Estimated by a model fitted to DFT

## NdHg(100) [Pm-3m] on TiAl(110) [P4/mmm]
ML-predicted r2SCAN+rVV10 results
work of separation: 2.4 J/m²

## FeSn(0001) [P6/mmm] on WSe2(0001) [P63/mmc]
ML-predicted r2SCAN+rVV10 results
remark: this method failed a lab check: work of separation
work of separation: 0.4 J/m²

## I4/mmm Cs2HgO2(101) on P63/mmc SrCuAs(11-20)
ML-predicted r2SCAN+rVV10 results
work of separation: 0.9 J/m²

## V-terminated V3Si(111)–Ga(010) interface
ML-predicted r2SCAN+rVV10 results
remark: this method has passed no lab check, and failed one on pairs that react
work of separation: 3.7 J/m²

## Cr(110) [Im-3m] on CuAlO2(01-12) [R-3m]
ML-predicted r2SCAN+rVV10 results
remark: this method failed a lab check: work of separation
work of separation: 1.9 J/m²

## F-43m NiMnSb(100) on P63/mmc Be(0001)
ML-predicted r2SCAN+rVV10 results
work of separation: 3 J/m²

## MnSb(10-10) [P63/mmc] on Mg3Sb2(0001) [P-3m1]
ML-predicted r2SCAN+rVV10 results
remark: this method failed a lab check: work of separation
work of separation: 0.7 J/m²

## VH2(110) [Fm-3m] on C(0001) [P63/mmc]
ML-predicted r2SCAN+rVV10 results
work of separation: 0.7 J/m²

## MoGe2(100) [Pnma] on BiSe2(10-1) [C2/m]
ML-predicted r2SCAN+rVV10 results
remark: this method failed a lab check: work of separation
work of separation: 1.6 J/m²

## Ni2Si(100) [Pnma] on Ba2OTe(001) [P4/nmm]
ML-predicted r2SCAN+rVV10 results
remark: this method failed a lab check: work of separation
work of separation: 1.3 J/m²

## Pnma ZrGe(110) on R32 Ni3S2(01-12)
ML-predicted r2SCAN+rVV10 results
work of separation: 3.1 J/m²

## Ir(111) [Fm-3m] on MoSi2(001) [I4/mmm]
ML-predicted r2SCAN+rVV10 results
work of separation: 4.7 J/m²

## Al(111) [Fm-3m] on SrCu2O2(100) [I41/amd]
ML-predicted r2SCAN+rVV10 results
remark: this method failed a lab check: work of separation
work of separation: 1.6 J/m²

## TaN-terminated Ta2N(−12−11)–Pb(001) interface
ML-predicted r2SCAN+rVV10 results
remark: this method has passed no lab check, and failed one on pairs that react
work of separation: 1.8 J/m²

## Fm-3m Rb2Se(111) on P21/m HfS3(001)
ML-predicted r2SCAN+rVV10 results
work of separation: 0.3 J/m²

## Pca21 PtGeSe(010) on Ima2 Ba2In2O5(100)
ML-predicted r2SCAN+rVV10 results
work of separation: 1.5 J/m²

## Nb5Se4(100) [I4/m] on PdCoO2(01-12) [R-3m]
ML-predicted r2SCAN+rVV10 results
work of separation: 0.8 J/m²

## Fm-3m InTe(100) on Pa-3 ZnSe2(110)
ML-predicted r2SCAN+rVV10 results
remark: this method failed a lab check: work of separation
work of separation: 0.6 J/m²

## TaIrTe4(001) [Pmn21] on Ti(0001) [P63/mmc]
ML-predicted r2SCAN+rVV10 results
work of separation: 1.8 J/m²

## Fm-3m Ir(111) on P-4m2 Si3Ge(112) [diamond structure (110)]
ML-predicted r2SCAN+rVV10 results
remark: this method failed a lab check: work of separation
work of separation: 4.3 J/m²

## P-421c Pd4Se(001) on C2/c Y2MoO6(010)
ML-predicted r2SCAN+rVV10 results
remark: this method failed a lab check: work of separation
work of separation: 1.4 J/m²

## YH2(111) [Fm-3m] on GaN(110) [F-43m]
ML-predicted r2SCAN+rVV10 results
remark: this method failed a lab check: work of separation
work of separation: 2.1 J/m²

## TiRu(111) [Pm-3m] on Tm(0001) [P63/mmc]
ML-predicted r2SCAN+rVV10 results
work of separation: 4 J/m²

## Zr2Se(010) [Pnnm] on Zr(10-10) [P63/mmc]
ML-predicted r2SCAN+rVV10 results
work of separation: 3 J/m²